# Surrogate-model predictions for materials that may not exist (not calculations)

At the ML-DFT-r2SCAN level, Gd7TmGa8O24 (No. 8) (remark: 4f moments left out) shows a magnetisation μ0M of 0.007 T.
According to ML-r2SCAN+rVV10, Ti0.18Sb0.16Se0.66 glass (remark: a learned potential made the glass) has an average number of nearest neighbors per atom of 3.2.